compound; theory; remark; hole barrier from the first layer into the second [eV]
PbTi0.5Ge0.5O3/BiAlO3, (001) orientation, at the in-plane lattice constant of LSAT; an ML model of a dielectric-dependent hybrid+SOC; this method failed a lab check; 0.40